ML-r²SCAN+rVV10 with HSE06 band edges gives cubic Si(100) covered by cubic In2O3(100) a ΔE_v (film relative to the substrate) of -2.60 eV. ML-r²SCAN with HSE06 band edges predicts that AlN(10-10) with an IrGe overlayer (remark: this method failed a lab check) has an n-type Schottky barrier of 2.88 eV. ML-r²SCAN gives dilute-limit Fe incorporation in titanium in #229 a solution energy relative to the elemental solute of 0.16 eV. ML-HSE predicts that Te on P's site in In3AsP2 in Cc (remark: further charges may be stable) has a (+/0) defect level above the top of the valence band of 1.08 eV. an ML model of a dielectric-dependent hybrid with spin–orbit coupling gives β-AlIn0.25Ga0.75O3/β-Al1.5Ga0.5O3 on β-Al0.75Ga1.25O3(−201) (remark: this method failed a lab check) a ΔE_v (first layer relative to the second layer) of 0.42 eV. ML-r²SCAN+rVV10 predicts that amorphous silicon titanium oxynitride (Si0.75Ti0.25O0.959N0.694) (remark: a learned potential made the glass) has a material density of 2.97 g cm⁻³. ML-r²SCAN gives the TiTa5C5 (010) surface in #12 a work function Φ of 3.70 eV. ML-HSE06 with spin–orbit coupling predicts that the junction between Al0.625Ga0.375As0.1875Sb0.8125 and In0.75Al0.25As0.875Sb0.125 on In0.6875Ga0.3125Sb(001) (remark: this method failed a lab check) has a ΔE_c (second layer relative to the first layer) of -0.85 eV. ML-r²SCAN predicts that MoRe3Os4 in #187 has a K_0 of 367 GPa. ML-r²SCAN+rVV10 gives zirconium nitride iodide in #166 an average electron effective mass of 0.75 m_0. ML-r²SCAN+rVV10 predicts that the MnSc2HfS6 (01-12) surface in #146 has an ionisation energy of 5.85 eV. ML-r²SCAN predicts that Cr5C2 in #15 has a K_0 of 164 GPa.